Estimated by a model fitted to DFT

crystal; functional; remark; result
Ti(0001)/Pt-terminated PtCoO2(0001) interface; estimated r²SCAN+rVV10; this method has passed no lab check, and failed one on pairs that react; separation work 7.88 J m-2
tetragonal TaP(001) on cubic Ti2C(100); estimated r²SCAN+rVV10; -; ideal work of separation (W_sep) 3.78 J m-2
cubic RbCl(110) on orthorhombic Sr2Ta2O7(010); estimated r²SCAN+rVV10; -; ideal work of separation (W_sep) 0.53 J m-2
fcc Au(110) on cubic ScAl3(110); estimated r²SCAN+rVV10; -; ideal work of separation (W_sep) 3.88 J m-2
cubic Nb3Al2C(110) on cubic Fe(110); estimated r²SCAN+rVV10; -; ideal work of separation (W_sep) 3.75 J m-2
bcc Mo(100) on hexagonal perovskite Ba5Nb4O15(0001); estimated r²SCAN+rVV10; this method failed a lab check: work of separation; ideal work of separation (W_sep) 1.35 J m-2
P213 PdGa(100) on Pnma Pd3B(110); estimated r²SCAN+rVV10; -; ideal work of separation (W_sep) 2.99 J m-2
hexagonal Ti2AlC(0001) on tetragonal TaAs(101); estimated r²SCAN+rVV10; -; ideal work of separation (W_sep) 3.96 J m-2
cubic YIr2(100) on tetragonal TiAl(110); estimated r²SCAN+rVV10; -; ideal work of separation (W_sep) 4.05 J m-2
cubic LaPd3(111) on monoclinic InGa3N4(010) [wurtzite (11-20)]; estimated r²SCAN+rVV10; this method failed a lab check: work of separation; ideal work of separation (W_sep) 2.09 J m-2
orthorhombic VB(010) on trigonal Ti2O(10-10); estimated r²SCAN+rVV10; -; ideal work of separation (W_sep) 5.29 J m-2
hexagonal V2AlC(0001) on cubic RbCl(100); estimated r²SCAN+rVV10; this method failed a lab check: work of separation; ideal work of separation (W_sep) 0.48 J m-2
Pm-3m SmRh(100) on Pm-3m Cu3Au(100); estimated r²SCAN+rVV10; -; ideal work of separation (W_sep) 3.63 J m-2
rock-salt TbAs(100) on tetragonal BaWO4(001); estimated r²SCAN+rVV10; this method failed a lab check: work of separation; ideal work of separation (W_sep) 0.85 J m-2
F-43m SiC(111)B on P63/mmc K3Bi(0001); estimated r²SCAN+rVV10; -; ideal work of separation (W_sep) 1.68 J m-2
tetragonal MnPd(001) on orthorhombic Sr3Sn2O7(100); estimated r²SCAN+rVV10; this method failed a lab check: work of separation; ideal work of separation (W_sep) 1.33 J m-2
I41/amd YSi2(001) on Pm-3m PbTiO3(100); estimated r²SCAN+rVV10; this method failed a lab check: work of separation; ideal work of separation (W_sep) 1.5 J m-2
P-3m1 Ta2C(01-11) on Fm-3m NiSi2(110); estimated r²SCAN+rVV10; -; ideal work of separation (W_sep) 3.04 J m-2
tetragonal TiGa3(001) on cubic BeSe(100); estimated r²SCAN+rVV10; this method failed a lab check: work of separation; ideal work of separation (W_sep) 1.89 J m-2
Ag(001)/ZnF2(100) interface; estimated r²SCAN+rVV10; this method has passed no lab check, and failed one on pairs that react; separation work 0.48 J m-2
Tl(0001) on HfO2(001) (tetragonal zirconia structure); estimated r²SCAN+rVV10; this method failed a lab check: a work of adhesion's change between two substrates; separation work 0.46 J m-2
orthorhombic TiGe2(010) on orthorhombic MgTi2O5(001); estimated r²SCAN+rVV10; this method failed a lab check: work of separation; ideal work of separation (W_sep) 0.82 J m-2
I41md NbP(101) on R-3m RbLuO2(10-14); estimated r²SCAN+rVV10; this method failed a lab check: work of separation; ideal work of separation (W_sep) 0.71 J m-2
orthorhombic ThS2(011) on rhombohedral Ba3Nb2O8(01-12); estimated r²SCAN+rVV10; -; ideal work of separation (W_sep) 1.04 J m-2
C2/m Al2O3(100) on F-43m HoNiSb(110); estimated r²SCAN+rVV10; -; ideal work of separation (W_sep) 0.67 J m-2
AgMg(110)/OsO2(101) interface; estimated r²SCAN+rVV10; this method has passed no lab check, and failed one on pairs that react; separation work 2.16 J m-2
fcc Rh(111) on rhombohedral GeSb2Te4(0001); estimated r²SCAN+rVV10; this method failed a lab check: work of separation; ideal work of separation (W_sep) 1.9 J m-2
trigonal PtS2(0001) on cubic SnF3(111); estimated r²SCAN+rVV10; -; ideal work of separation (W_sep) 0.15 J m-2
cubic Nb3Sn(100) on orthorhombic ZrSi(111); estimated r²SCAN+rVV10; -; ideal work of separation (W_sep) 3.09 J m-2
tetragonal NbP(001) on tetragonal Zr9S2(001); estimated r²SCAN+rVV10; -; ideal work of separation (W_sep) 4.16 J m-2
hexagonal Hf(10-10) on orthorhombic Ti6Ge5(010); estimated r²SCAN+rVV10; -; ideal work of separation (W_sep) 3.61 J m-2
Pb(001)/brookite-structured TiO2(110) interface; estimated r²SCAN+rVV10; this method failed a lab check: a work of adhesion's change between two substrates; separation work 0.45 J m-2